Task: estimate the ML-r2SCAN+rVV10 result for Fe$_2$Hf$_6$Ba$_8$Cl$_2$O$_{23}$ in P-1, no. 2.
Answer: shear modulus 77 GPa

Task: estimate the ML-r2SCAN meta-GGA result for Nb$_4$PTe$_4$ in P2/m, no. 10.
Answer: shear modulus 36 GPa

Q: What does ML-r2SCAN meta-GGA give for InTa2As3 in P63/mmc?
A: The shear modulus is 43 GPa.

Task: estimate the ML-r2SCAN meta-GGA result for Zn$_6$CuIr in P4/mmm, no. 123.
Answer: shear modulus 48 GPa